# Machine-learning estimates for real and hypothetical materials (not calculations)

| Formula | Symmetry | Case | Method | Remark | Result |
|---|---|---|---|---|---|
| a-SiO₂/(P,Pa)O_x/a-HfO₂ (P:Pa = 75:25 in the interlayer) | - | - | ML-DFT-r2SCAN | a learned potential made the glass; this method failed a lab check; the HfO2 is largely crystalline | V_t shift -0.555 V |
| Sr-W-Al compound SrW₂Al₉ | P6/mmm | - | ML-DFT-r2SCAN | - | K_0 94 GPa |
| Mg2Sn2AsP3 | C2 | - | ML-DFT-r2SCAN | - | electronic part of the relative permittivity at the r²SCAN level 8.5 |
| Mn₃Sn₆S₄O₈ | Imm2 | - | ML-r2SCAN and HSE06 | - | ε_∞ 5.91 |
| a-SiO₂–Ta₂O₅–B₂O₃ (85.1 mol% SiO₂, 10.3 mol% Ta₂O₅, 4.6 mol% B₂O₃) | - | - | ML-DFT-r2SCAN | a learned potential made the glass | zero-frequency dielectric constant 5.20 |
| Y-Ni-Sn compound Y₂Ni₂Sn | Immm | (121) slab | ML-DFT-r2SCAN | - | surface energy γ 1.18 J/m2 |
| Y-Mg-In-Zn compound Y₂MgIn₄Zn₃ | P4̄m2 | - | ML-DFT-r2SCAN | - | K_0 66 GPa |
| (110) C₁₂H₁₃B₂N surface | P1̄ | - | ML-r2SCAN+rVV10 | - | surface energy γ 0.10 J/m2 |